ML-r2SCAN predicts that a dilute Mo solute in Cu [Fm-3m] has a heat of solution ΔH_sol from the pure element of 2.04 eV.
ML-r2SCAN gives Cu at infinite dilution in Rh a heat of solution ΔH_sol from the pure element of 0.30 eV.